These calculated values have been blurred a little, so none is exact

[approximate HSE06 hybrid DFT] MgO [Fm-3m], Na on Mg's site next to a vacancy of O: pair binding energy for Na_Mg^- + V_O^0 ⇌ (Na_Mg–V_O)^- (energy released on pairing) = 0.31 eV
[approximate HSE06 hybrid DFT] alpha-quartz SiO2 [P3221], C on O's site next to interstitial Na: pair binding energy for C_O^- + Na_i^+ ⇌ (C_O–Na_i)^0 (energy released on pairing) = 1.41 eV
[approximate HSE06 hybrid DFT] hexagonal La2O3 [P-3m1], N_O-H_i pair: pair binding energy for neutral defects (energy released on pairing) = 3.93 eV
[approximate HSE06 hybrid DFT] cubic BN, Be_B-Mg_B pair: pair binding energy for Be_B^- + Mg_B^+ ⇌ (Be_B–Mg_B)^0 (energy released on pairing) = 1.5 eV
[approximate HSE06 hybrid DFT] wurtzite ZnO [P63mc], F_O-Si_Zn pair: pair binding energy for neutral defects (energy released on pairing) = -1.52 eV
[approximate HSE06 hybrid DFT] Si2N2O [Cmc21], P on Si's site next to interstitial H: pair binding energy for P_Si^- + H_i^- ⇌ (P_Si–H_i)^2- (energy released on pairing) = 0.36 eV
[approximate HSE06 hybrid DFT] ZB GaAs, Si_As-Li_i pair: pair binding energy for Fermi level in the middle of the gap (energy released on pairing) = 0.33 eV
[approximate HSE06 hybrid DFT] beta-Si3N4 [P63/m], O on N's site next to a vacancy of N (remark: the host may rearrange around O_N(0)): pair binding energy for O_N^0 + V_N^- ⇌ (O_N–V_N)^- (energy released on pairing) = 1.5 eV